Estimated by a model fitted to DFT

tetragonal SrHBr(001)/tetragonal Pb2ZrTiO6(110) [perovskite (100)] stack by ML-estimated r2SCAN+rVV10 -> work of separation 0.5 J/m²
P63/mmc Zn(0001) on Fd-3m Bi2Ru2O7(111) by ML-estimated r2SCAN+rVV10 -> work of separation 1.33 J/m²
tetragonal Hf2Ge(101)/413 MAX phase AlTi4N3(0001) stack by ML-estimated r2SCAN+rVV10 -> work of separation 3.78 J/m²
L10 MnPt(110)/B2 HoRh(111) stack by ML-estimated r2SCAN+rVV10 -> work of separation 3.45 J/m²
orthorhombic BaGeO3(001)/monoclinic SrNb2O6(101) stack by ML-estimated r2SCAN+rVV10 -> work of separation 0.79 J/m²
orthorhombic BiTi8O7(010)/rhombohedral Ba2PCl(0001) stack by ML-estimated r2SCAN+rVV10 (remark: this method failed a lab check: work of separation) -> work of separation 0.69 J/m²
P63/mmc Lu(10-10) on P63/mmc Mg3BN3(10-10) by ML-estimated r2SCAN+rVV10 (remark: this method failed a lab check: work of separation) -> work of separation 2.32 J/m²
fcc Cu(100)/cubic C(111) stack by ML-estimated r2SCAN+rVV10 (remark: this method failed a lab check: work of separation) -> work of separation 3.85 J/m²
tetragonal MgF2(100)/monoclinic BaBiO3(111) stack by ML-estimated r2SCAN+rVV10 -> work of separation 1.16 J/m²
C40 NbGe2(10-10)/MAX-phase Zr2InN(10-10) stack by ML-estimated r2SCAN+rVV10 -> work of separation 2.52 J/m²
body-centered tetragonal In(101)/cubic ScF3(110) stack by ML-estimated r2SCAN+rVV10 (remark: this method failed a lab check: work of separation) -> work of separation 0.26 J/m²
cubic SnF3(100)/cubic LuNiSb(100) stack by ML-estimated r2SCAN+rVV10 -> work of separation 1.01 J/m²
Sr(111)/Al2O3(100) (β-gallia structure) interface by ML-estimated r2SCAN+rVV10 (remark: this method failed a lab check: a work of adhesion's change between two substrates) -> work of separation 0.42 J/m²
Fm-3m Al(100) on P-3m1 Ge2As2Te5(0001) by ML-estimated r2SCAN+rVV10 (remark: this method failed a lab check: work of separation) -> work of separation 0.69 J/m²
monoclinic NbAs2(20-1)/tetragonal Sr2ZnN2(110) stack by ML-estimated r2SCAN+rVV10 (remark: this method failed a lab check: work of separation) -> work of separation 1.36 J/m²
hexagonal La(0001)/hexagonal AuSn(0001) stack by ML-estimated r2SCAN+rVV10 -> work of separation 3.2 J/m²
hexagonal MgB2(10-10)/orthorhombic CaBr2(010) stack by ML-estimated r2SCAN+rVV10 (remark: this method failed a lab check: work of separation) -> work of separation 0.59 J/m²
Fm-3m La(111) on Pm-3m ErMg(110) by ML-estimated r2SCAN+rVV10 -> work of separation 1.83 J/m²
cubic TaIr3(111)/D8m V5Si3(101) stack by ML-estimated r2SCAN+rVV10 -> work of separation 5.14 J/m²
cubic FeSi(100)/cubic CsF(110) stack by ML-estimated r2SCAN+rVV10 -> work of separation 0.67 J/m²
A15 Nb3Au(100)/cubic LaZn(100) stack by ML-estimated r2SCAN+rVV10 -> work of separation 3.39 J/m²
Fm-3m CoSi2(111) on Fm-3m CaF2(111) by ML-estimated r2SCAN+rVV10 (remark: this method failed a lab check: work of separation) -> work of separation 0.62 J/m²
CsCl-type YbPd(111)/tetragonal Ta3B2(100) stack by ML-estimated r2SCAN+rVV10 -> work of separation 3.42 J/m²
P42/nmc HfO2(001) on Fm-3m SrCl2(111) by ML-estimated r2SCAN+rVV10 -> work of separation 0.41 J/m²